compound, space group, theory, plasma frequency [eV]
Al8FeLi4Ru3, "P4/mmm, no. 123", ML-r2SCAN, 3.4
La6AuIn2, P42/mnm, ML-r2SCAN, 2.0